Estimates, from a fitted model

For each compound: ML-estimated characteristic Debye temperature [kelvin]; ML-estimated thermal conductivity λ [W/(m K)]; ML-estimated Young's modulus [GPa]
Ag$_3$Ga$_4$ = 219, 36.7, 64
Co$_{1.25}$Si$_{0.9}$Ge$_{0.1}$ (No. 198) = 544, 6.0, 250
Pd$_9$Pt$_2$Sr = 261, 36.3, 150
Ba0.425Nd0.425Ir4As12 = 301, 3.89, 170
Rh$_3$Sn$_2$Te$_2$ = 238, 6.3, 130
LaBi2Mo = 189, 5.5, 90
BaP$_2$Pt$_2$ (No. 11) = 245, 12.6, 110
BiPZr$_2$ = 302, 10.0, 160
GeLaRh = 231, 4.87, 77
Au$_3$Ga$_2$ = 179, 34.6, 78
Ta$_{0.75}$Nb$_{0.25}$Fe$_{1.23}$Te$_3$ = 185, 1.49, 53
CeCoGa$_5$ = 343, 26.9, 150
Mn$_2$Si$_3$Sn$_4$ = 310, 10.6, 120
PtSbTb = 251, 3.00, 130
Ta$_{0.6}$Nb$_{4.17}$Te$_4$ = 236, 2.91, 100
Co$_2$ScSi$_2$ = 526, 38.7, 240